ML-r2SCAN predicts that Ta2WS6 in Cmcm, orthorhombic has a C12 of 26 GPa.
ML-r2SCAN gives Nb2O5 in Cmcm a C12 of 96 GPa.
ML-r2SCAN predicts that Ba2Ga2GeO7 in P21, monoclinic has a C12 of 60 GPa.
ML-r2SCAN predicts that Y3Zn3Co4Si3Ge4 in P3, trigonal has a C12 of 80 GPa.
ML-r2SCAN gives Sr2ZnSn3 in P6/mmm, hexagonal a C12 of 29 GPa.
ML-r2SCAN+U predicts that Sr3Y3AlNi12O19 in Cm has a C12 of 97 GPa.
ML-r2SCAN predicts that HfNb3Ru4 in Pmmm, orthorhombic has a C12 of 181 GPa.
ML-r2SCAN+rVV10 gives CuZn4Te5 in P-6m2 a C12 of 43 GPa.
ML-r2SCAN predicts that La5CoSi4Ni5Au5 in R-3m, rhombohedral has a C12 of 87 GPa.
ML-r2SCAN gives YInF6 in Fm-3m, cubic a C12 of 17 GPa.
ML-r2SCAN gives ScNbAu2Sn2 in R3m a C12 of 89 GPa.
ML-r2SCAN predicts that Sc8Rh2Ag in Imm2 has a C12 of 60 GPa.
ML-r2SCAN gives Dy3Ni6Al2 in Im-3m a C12 of 82 GPa.
ML-r2SCAN predicts that NbTa2B6 in P6/mmm, hexagonal has a C12 of 131 GPa.
ML-r2SCAN predicts that Sc15Ga4Cu8Pt18 in Immm, orthorhombic has a C12 of 124 GPa.
ML-r2SCAN gives double perovskite Ca2LaRuO6 a C12 of 119 GPa.
ML-r2SCAN gives RaTiOF4 in Pbcm, orthorhombic a C12 of 42 GPa.
ML-r2SCAN gives ZrSnO3 in P21/c, monoclinic a C12 of 49 GPa.
ML-r2SCAN+rVV10 predicts that AgTa3S6 in P321, trigonal has a C12 of 53 GPa.
ML-r2SCAN gives Sn5Ru4Si6 in Cmmm, orthorhombic a C12 of 84 GPa.
ML-r2SCAN gives Nd3AlC in Pm-3m a C12 of 33 GPa.
ML-r2SCAN predicts that BaZrV2O8 in P-3m1 has a C12 of 69 GPa.
ML-r2SCAN predicts that Hf2FeGe2 in C2/m, monoclinic has a C12 of 111 GPa.
ML-r2SCAN predicts that Pd6Cu2Ag in Fmmm has a C12 of 150 GPa.